Rough figures, taken from calculations and perturbed at random

With approximate DFT-HSE06, we obtain for a vacancy of O next to interstitial H in monoclinic HfO2 (P21/c) an E(-/2-) - E_VBM of 5.3 eV.